Estimated by a model fitted to DFT

With ML-predicted hybrid DFT (HSE06), we obtain for the Ca_Hf–B_Hf complex in orthorhombic HfO2 (space group Pca21) a binding energy (positive if they attract) (B_Hf(+1) + Ca_Hf(0) → B_Hf–Ca_Hf(+1)) of 1.67 eV.

With ML-hybrid DFT (HSE06), we obtain for the Sc_Si–Au_Si complex in 4H-CSi a binding energy (positive if they attract) (Au_Si(+1) + Sc_Si(0) → Au_Si–Sc_Si(+1)) of 0.39 eV.

With ML-predicted hybrid DFT (HSE06), we obtain for the Li_i–Cd_Al complex in θ-Al2O3 a binding energy (positive if they attract) (Cd_Al(-1) + Li_i(+1) → Cd_Al–Li_i(0)) of 0.78 eV.